Wherever a method is named below, the value is a machine-learned estimate of what it would give, not a calculation or measurement. Some random noise has been added.

Based on surrogate HSE06, the association energy (neutral defects, positive = bound) for the La_Ti-C_i complex in anatase titanium(IV) oxide (I41/amd, tetragonal) is estimated at 1.4 eV.
Modelling interstitial Cu next to interstitial Pt in zinc-blende GaP (F-43m) with surrogate HSE06, one finds that the E$_{bind}$ for neutral defects (positive means attraction) is 0.7 eV.
Applied to As on the Si sublattice at the interface of Si(100) with an overlayer of amorphous B0.9Hf0.1O1.55 (remark: an idealized interface; a learned potential made the glass), surrogate r2SCAN gives the energy of segregation (dopant at the optimal interface site minus dopant in the semiconductor) as about -0.8 eV.
We consider an overlayer of Pt3Sn(111) on V-terminated VB2(0001) with 0.19 ML of Al at the buried interface (remark: not checked against measurements), for which the surrogate r2SCAN relaxed film-substrate work of separation is 4.16 J/m2.
With surrogate r2SCAN, the minimum segregation energy (interface minus semiconductor interior, at the most favourable site) for the amorphous Mg0.8Al0.2O1.1/Si(100) heterointerface hosting Be substituting for Si (remark: an idealized interface; a learned potential made the glass) is about -0.8 eV.
The table lists the surrogate HSE06 overall binding energy for the SGaV cluster in diamond cubic silicon (remark: all defects neutral) as about 4.5 eV.
[surrogate HSE06] The binding energy (positive if they attract) (between neutral defects) for Y on Ge's site next to interstitial vanadium in zinc-blende SiGe (F-43m, an ordered alloy) is about 2.0 eV.
Checked the surrogate HSE06 interstitial-to-cluster binding energy for a single Al interstitial bound to a vacant site bordered by one S in substitutional positions in diamond-cubic germanium (Fd-3m) (remark: all defects neutral) and got 5.13 eV.
The surrogate HSE06 number for the binding energy for neutral defects (> 0 is attractive) of Fe$_\text{B}$-Li$_\text{i}$ in h-BN is 2.0 eV.
Next is B_i–Sc_i in 4H-SiC (P6_3mc), where surrogate HSE06 puts the pairing energy for neutral defects (positive means attraction) at 2.0 eV.
Entry for Ru(0001) on β-silicon nitride-type Si3N4(10-10) with 3.4e14 atoms/cm² of F between them (remark: not checked against measurements): surrogate r2SCAN impurity-modified work of separation = 0.0 J/m2.
When Si substituting for Ge placed at the Sc-on-Ge(111) interface (remark: an idealized interface) is treated with surrogate r2SCAN, the energy of segregation (dopant at the optimal interface site minus dopant in the semiconductor) is about 0.1 eV.
The pair binding energy for neutral defects (positive = bound) for interstitial N next to interstitial Ta in zinc-blende ZnS (F-43m), according to surrogate HSE06, is about 5.4 eV.
The entry for interstitial C at the junction of Lu3Si5 and Ge(111) (remark: an idealized interface) records the surrogate r2SCAN segregation energy (best interface site versus semiconductor bulk, negative values favour pile-up) as -2.8 eV.
Estimated pair binding energy for neutral defects (isolated defects minus complex) for the Sb-W pair (Sb_As–W_i) in CuAu-I ordered In0.5Ga0.5As (P-4m2, No. 115, atomically ordered alloy) (surrogate HSE06): about 0.1 eV.
The entry for an interface holding S at an areal density of 8.1 nm^-2 between Rh(111) and LaPO4(010) (remark: not checked against measurements) records the surrogate r2SCAN interfacial work of separation as 0.1 J/m2.
As for an interface holding 5.6 atoms/nm² of N between Ga(010) and 4H-type SiC(11-20) (remark: not checked against measurements), the work of separation with surrogate r2SCAN comes out at 2.6 J/m2.
